| Formula | Symmetry | Case | Functional | Remark | Result |
|---|---|---|---|---|---|
| MgSiAs2 | I-42d, no. 122 | oxygen-for-arsenic substitution | ML-r²SCAN with HSE06 band edges | further charges may be stable | transition level above valence band (0/-1) 1.0 eV |
| Pb(110)/ML HfS2 junction | - | - | ML-r²SCAN+rVV10 with HSE06 band edges | this method failed a lab check | electron barrier 0.2 eV |
| AlLiSiC2 | P21/c, no. 14 | palladium-for-silicon substitution | ML-HSE06 | further charges may be stable | transition level above valence band (0/-1) 1.3 eV |
| Sr3Al2Si3 | Cmcm | - | ML-r2SCAN | - | formation energy -0.4 eV per atom |
| AlInAs2(100) (P-4m2) [zincblende (110)] on GeS(100) (Pnma) | - | - | ML-r²SCAN+rVV10 | this method failed a lab check | work of separation 0.3 J/m² |
| In4Bi2Te9 | P-3c1, no. 165 | indium vacancy, at the allowed chemical potentials that minimize its formation energy | ML-r²SCAN with HSE06 band edges | further charges may be stable | formation energy with Fermi level in mid gap 0.8 eV |
| glassy aluminum niobium hafnium oxide (Nb/(Al+Nb+Hf) = 0.32, Hf/(Al+Nb+Hf) = 0.24) | - | - | ML-r²SCAN with HSE06's shift | a learned potential made the glass; this method failed a lab check | predicted Tauc gap 4.4 eV |
| AgGa4AlSb3 | P-43m | - | ML-r²SCAN+rVV10 | - | formation energy 0.0 eV per atom |
| glassy aluminum lanthanum tantalum oxide (La/(Al+La+Ta) = 0.27, Ta/(Al+La+Ta) = 0.26) | - | - | an ML model of a learned potential | - | density 5.6 g/cm³ |
| VMnCuSe4 | Imma, no. 74 | - | ML-r2SCAN | - | formation energy -0.7 eV per atom |
| GaBiRh | P21/c, no. 14 | - | ML-r2SCAN | - | plasma frequency 3.0 eV |
| amorphous Ti91Pb9 oxide | - | - | ML-r²SCAN with HSE06's shift | a learned potential made the glass; this method failed a lab check | predicted Tauc gap 3.8 eV |